Estimated by a model fitted to DFT

crystal  functional  remark  work of separation [J/m²]
Cmcm Gd3NbO7(010) on R-3m KPrO2(10-14)  surrogate r2SCAN+rVV10  -  1
NiAs-type rhodium monotelluride (10-10) deposited on orthorhombic nickel germanide (001)  surrogate r2SCAN+rVV10  -  1.6
monoclinic Ni3Sn4 (20-1) deposited on cubic niobium-tin (100)  surrogate r2SCAN+rVV10  -  3.1
fcc copper (110) deposited on orthorhombic Y3TaO7 (010)  surrogate r2SCAN+rVV10  this method failed a lab check: work of separation  1.1
cubic YZn (100) deposited on orthorhombic scandium monogermanide (001)  surrogate r2SCAN+rVV10  -  2.2
orthorhombic barium carbonate (100) deposited on orthorhombic InGaN2 (100) [wurtzite (11-20)]  surrogate r2SCAN+rVV10  -  0.8
Pm-3m BaMoO3(110) on Pnma P2O5(100)  surrogate r2SCAN+rVV10  this method failed a lab check: work of separation  1.1
titanium aluminide (101)/hafnium germanate (001) (scheelite type) interface  surrogate r2SCAN+rVV10  this method failed a lab check: a work of adhesion's change between two substrates  2.8
Fm-3m TbAs(100) on P63/mmc SrCuAs(10-10)  surrogate r2SCAN+rVV10  this method failed a lab check: work of separation  1.2
cubic LaMg2 (110) deposited on cubic cesium fluoride (100)  surrogate r2SCAN+rVV10  this method failed a lab check: work of separation  0.6
orthorhombic nickel monosilicide (001) deposited on monoclinic bismuth vanadate (010)  surrogate r2SCAN+rVV10  this method failed a lab check: work of separation  1.5
hexagonal boron nitride (0001) deposited on cubic silver molybdate (110)  surrogate r2SCAN+rVV10  -  0.4